Estimated by a model fitted to DFT

| Compound | Space group | System | Functional | Result |
|---|---|---|---|---|
| HfO2 | Pca21 | Cd_Hf-Mg_Hf pair | estimated HSE06 | binding energy when E_F lies at mid-gap -0.53 eV |
| 4H-SiC | - | Ag substituting for Si and an interstitial Cr atom side by side | ML-predicted HSE06 | complex binding energy for total charge -1 2.61 eV |
| monoclinic ZrO2 | - | vacant O site next to a V_O vacancy | ML-HSE06 | complex binding energy for total charge +4 -0.45 eV |